ML estimates for known or invented materials (not simulated directly).

We ran ML-r2SCAN+rVV10 on the WB(110)–Cd(0001) interface (remark: this method failed a lab check) and found that its ideal work of separation is 1.62 J m-2.
We ran ML-r2SCAN and r2SCAN+rVV10 on Ag2MgSiSe4 in I-4 and found that its static ε_r is 8.5.
When Al₁₄Cu₆NiPd₂ in Pmm2 is calculated with ML-HSE, the predicted VBM–CBM gap is 0.00 eV.
We ran ML-r2SCAN+U on NaMg₂PdF₉ in P1̄ and found that its E_f is -2.79 eV atom⁻¹.
When a Nb₂CS₂ contact to 1L SnSe is calculated with ML-r2SCAN+rVV10 with HSE06 band edges (remark: this method failed a lab check), the n-type Schottky barrier is 1.57 eV.
When the Li₃PO₄(110)–RuAl(110) interface is calculated with ML-r2SCAN+rVV10 (remark: this method failed a lab check), the ideal work of separation is 0.57 J m-2.
We ran ML-RPBE on the nickel(II) molybdate (311̄) surface in P2/c and found that its RPBE-calculated adsorption energy E_ads for OH is 1.42 eV.
When R3̄m LiCoO₂(101̄4)/Fm3̄m Al(111) is calculated with ML-r2SCAN+rVV10 (remark: this method failed a lab check), the ideal work of separation is 2.42 J m-2.